# Machine-learning estimates for possibly hypothetical materials (not first-principles results)

| formula | case | method | remark | result |
|---|---|---|---|---|
| amorphous Si58Mo42 oxynitride with 25% N | - | ML-r²SCAN | a learned potential made the glass | static dielectric constant 9 |
| half-Heusler ZrRhSb | Se substitutional on Sb (Se_Sb) | ML-r2SCAN with HSE06 band edges | further charges may be stable | transition level above valence band (0/-1) 1.5 eV |